According to ML-r²SCAN+rVV10, a P63/mmc Mg(0001)/I4/mmm Dy2O2Te(103) junction (remark: this method failed a lab check) has an interface separation energy of 0.80 J/m^2.

At the ML-r2SCAN level, Zr2TiO6 (P-62m) shows a G-modulus of 93 GPa.

At the ML-r2SCAN level, largely disordered Pt3La on amorphous Al2O3 with 7 O/nm² between them (remark: a learned potential made the glass; this method failed a lab check) shows a gate electrode EWF of 5.04 eV.

At the ML-r2SCAN level, Zr and Hf on each other's sites in Hf2ZrAs (Cmcm) (charge: 0) shows a formation energy of a close antisite pair of 0.42 eV.